# Neural-network predictions for known or invented materials

[ML-HSE06] Y11W12SbO48 in P1, triclinic: predicted band gap = 1.64 eV
[ML-HSE06] BaTa2O6 in Pmma: predicted band gap = 3.98 eV